Values estimated by a neural network for materials that may not exist (not first-principles results).

- a-ZrSiYOxNy (Zr:Si:Y = 51:36:13, O:N = 13:87): ML-r²SCAN+rVV10 (remark: a learned potential made the glass) density (d) 4.8 g/cm³